Machine-learning estimates, not calculations

According to ML-r2SCAN+rVV10, a Ti₅Si₄ (100)/ScAl₃C₃ (0001) stack (remark: this method failed a lab check: work of separation) has a work of separation of 3.09 J/m2. At the ML-r2SCAN+rVV10 level, a SrMg (110)/Zr₅Te₆ (101̄1) stack shows a work of separation of 1.09 J/m2. According to ML-r2SCAN+rVV10, a BaAg₅ (112̄1)/orthorhombic BiVO₄ (010) stack (remark: this method failed a lab check: work of separation) has a work of separation of 0.87 J/m2. At the ML-r2SCAN+rVV10 level, a VB₂ (101̄1)/GeS (100) stack (remark: this method failed a lab check: work of separation) shows a work of separation of 0.82 J/m2. At the ML-r2SCAN+rVV10 level, a PtCoO₂ (0001)/ThIr₅ (0001) stack shows a work of separation of 5.79 J/m2. At the ML-r2SCAN+rVV10 level, Im-3m Nb(110) on P4/mmm NbIr(100) shows a work of separation of 5.38 J/m2. At the ML-r2SCAN+rVV10 level, Fd-3m LuIr2(111) on P63/mmc MoSe2(0001) (remark: this method failed a lab check: work of separation) shows a work of separation of 1.24 J/m2. At the ML-r2SCAN+rVV10 level, a Cu₃NbS₄ (100)/K₂HgO₂ (001) stack shows a work of separation of 0.79 J/m2.